These calculated values have been blurred a little, so none is exact

{"formula": "4H-SiC", "case": "Ti_Si-V_C pair", "xc": "approximate HSE06", "binding energy with the Fermi level at the conduction band's bottom [eV]": 2.99}
{"formula": "wurtzite GaN", "sg": "P63mc", "case": "nearest-neighbor pair of Mg on the Ga site and Be substituting for Ga", "xc": "approximate HSE06", "-1/-2 thermodynamic level (from VBM) [eV]": 1.07}
{"formula": "polar orthorhombic HfO2", "sg": "Pca21", "case": "complex of silicon at a hafnium site and titanium replacing a hafnium atom", "xc": "approximate HSE06", "remark": "the host may rearrange around Si_Hf–Ti_Hf(+2); the host may rearrange around Ti_Hf(+2)", "binding energy (positive if they attract) (Fermi level at the host's own trapped hole's level) [eV]": -0.05}
{"formula": "β-Ga2O3", "case": "Li substituting for Ga directly beside Be occupying one Ga site", "xc": "approximate HSE06", "transition level above valence band (-1/-2) [eV]": 1.73}
{"formula": "α-quartz SiO2", "case": "Zr on Si's site next to interstitial Li", "xc": "approximate HSE06", "remark": "the host may rearrange around Zr_Si–Li_i(-1)", "ε(0/-1) above the valence band maximum [eV]": 6.46}
{"formula": "quartz-type GeO2", "case": "nearest-neighbor pair of an Y atom occupying a Ge site and an Al atom occupying a Ge site", "xc": "approximate HSE06", "remark": "Al_Ge–Y_Ge can rearrange into a lower defect; Y_Ge can rearrange into a lower defect", "binding energy for Al_Ge(-1) + Y_Ge(-1) → Al_Ge–Y_Ge(-2) [eV]": -0.71}
{"formula": "bixbyite In2O3", "case": "F in place of one O atom paired with Zn at an In site", "xc": "approximate HSE06", "association energy for F_O(+1) + Zn_In(-1) → F_O–Zn_In(0) [eV]": 0.42}
{"formula": "monoclinic ZrO2", "sg": "P21/c", "case": "C atom occupying an O site next to a Ge atom occupying a Zr site", "xc": "approximate HSE06", "remark": "the host may rearrange around C_O–Ge_Zr(+6); C_O–Ge_Zr(+6) may not be converged", "+6/+4 thermodynamic level (from VBM) [eV]": 1.89}
{"formula": "rhombohedral LaAlO3", "case": "1NN complex of Ca substituting for La with Sr substituting for La", "xc": "approximate HSE06", "pair binding energy at total charge +1 [eV]": 0.24}
{"formula": "Si2N2O", "case": "interstitial Cu atom in charge state +1, orthorhombic", "xc": "approximate r2SCAN", "hopping barrier for long-range diffusion (along [0 0 1]) [eV]": 0.12}
{"formula": "bcc Ta", "case": "vacancy-mediated vanadium diffusion on the Ta sublattice", "xc": "approximate r²SCAN", "energy barrier for three-dimensional migration [eV]": 1.44}
{"formula": "AlAs", "sg": "F-43m", "case": "S migration by the interstitial mechanism, zinc-blende, charge 0", "xc": "approximate r2SCAN", "kinetic barrier to long-range diffusion (in all three dimensions) [eV]": 0.96}
{"formula": "Si", "sg": "Fd-3m", "case": "migration of interstitial W, diamond-cubic, charge +1, unpaired electrons: 1", "xc": "approximate r2SCAN", "remark": "If the spin changes on the way, to 3 unpaired electrons, the barrier in r2SCAN could be as low as 2.05 eV; If the spin changes on the way, to 3 unpaired electrons, the barrier in HSE06 could be as low as 1.92 eV", "energy barrier for diffusion (excluding formation) (in all three dimensions) [eV]": 1.86}
{"formula": "α-Al2O3", "case": "missing Al atom beside Si in place of one Al atom", "xc": "approximate HSE06", "remark": "Si_Al–v_Al can rearrange into a lower defect", "(-1/-2) level measured from the valence band maximum [eV]": 1.71}
{"formula": "Hf0.5Zr0.5O2 in hafnia's polar orthorhombic form, with Hf and Zr in alternate (001) planes", "case": "Ti_Hf substitutional defect paired with a single N atom replacing O at nearest-neighbour distance", "xc": "approximate HSE06", "binding energy (positive if they attract) (N_O(-1) + Ti_Hf(0) → N_O–Ti_Hf(-1)) [eV]": 0.06}
{"formula": "MgO", "sg": "Fm-3m", "case": "substitutional Ti on the Mg sublattice paired with the Mg vacancy", "xc": "approximate HSE06", "defect-pair binding energy for Ti_Mg(+2) + v_Mg(-1) → Ti_Mg–v_Mg(+1) [eV]": 1.03}
{"formula": "GaAs", "sg": "F-43m", "case": "C migration by the interstitial mechanism, zinc-blende, charge 0, unpaired electrons: 2", "xc": "approximate HSE06", "remark": "The search reached its limit of time before it had tried every likely hop, so a lower path is likelier than usual; If the spin changes on the way, to 0 unpaired electrons, the barrier in r2SCAN could be as low as 0.86 eV; If the spin changes on the way, to 0 unpaired electrons, the barrier in HSE06 could be as low as 0.87 eV", "long-range migration barrier (in all three dimensions) [eV]": 0.81}
{"formula": "ZnSe", "case": "In_Zn–V_Zn pair in the -1 charge state, zinc-blende", "xc": "approximate HSE06", "activation energy for migration (in all three dimensions) [eV]": 1.32}
{"formula": "hexagonal BN", "case": "Be on the B sublattice adjacent to N substituting for B", "xc": "approximate HSE06", "transition level above valence band (0/-1) [eV]": 3.05}
{"formula": "zinc-blende GaSb", "case": "Si occupying one Sb site paired with a single Si atom replacing Sb at nearest-neighbour distance", "xc": "approximate HSE06", "binding energy of the -2 complex [eV]": -0.31}
{"formula": "wurtzite ZnO", "case": "first-neighbour pair formed by Ag occupying one Zn site and Na occupying one Zn site", "xc": "approximate HSE06", "distance of the 0/-1 level below the conduction band [eV]": 1.94}
{"formula": "zinc-blende InP", "case": "1NN complex of Se at a site normally held by P with one Se atom in place of a host P atom", "xc": "approximate HSE06", "binding energy (positive if they attract) (Fermi level at mid-gap) [eV]": 0.07}
{"formula": "2H-WSe2", "sg": "P63/mmc", "case": "Nb at a W site paired with the W vacancy", "xc": "approximate HSE06", "energy of the -1/-2 transition above the valence band top [eV]": 0.71}
{"formula": "cubic Y2O3", "sg": "Ia-3", "case": "complex of N substituting for O and one Hf atom in place of a host Y atom at nearest-neighbour separation", "xc": "approximate HSE06", "thermodynamic charge transition level (+1/0) from the valence band [eV]": 1.88}